Values estimated by a neural network for possibly hypothetical materials (not calculations).

Cs2MgCdBr6 in R-3m was studied in ML-r2SCAN+rVV10, where its conduction-band effective mass equals 0.38 m0.
Within ML-r2SCAN meta-GGA, CaCl6Li2Sr in R3 is found to have a hole effective mass of 4.8 m0.
Cu12La2NbRh3 in P6/mmm was studied in ML-r2SCAN meta-GGA, where its ρ(300 K) equals 29.8 μΩ-cm.
Within ML-r2SCAN+rVV10, 2L-Rh2S (remark: this method failed a lab check) is found to have a separation work of 0.501 J m-2.
Within ML-r2SCAN meta-GGA, melt-quenched amorphous silicon magnesium oxide (Si0.9Mg0.1O1.9) (remark: a learned potential made the glass) is found to have an estimated bandgap with tail states of 4.81 eV.
amorphous Si56Y44 oxide was studied in ML-r2SCAN+rVV10 (remark: a learned potential made the glass), where its elastic modulus (E) equals 89 GPa.
melt-quenched amorphous Ge-Se-Te-Si (32 at.% Se, 18 at.% Te and 15 at.% Si, balance Ge) was studied in an ML model of a learned potential, where its density equals 4.36 g/cm3.
InY8Zn2 in C2/m was studied in ML-r2SCAN meta-GGA, where its formation energy equals -0.22 eV/atom.